Estimates, from a fitted model

Ti1.8Nb1.2N1.29 exhibits an ML-estimated formation energy of -1.21 eV/atom.
K6Cl4O exhibits an ML-estimated formation energy of -1.88 eV/atom.
NbAl0.12Cu1.88 exhibits an ML-estimated formation energy of -0.11 eV/atom.
Co2Er2S10SiSr2 exhibits an ML-estimated formation energy of -1.58 eV/atom.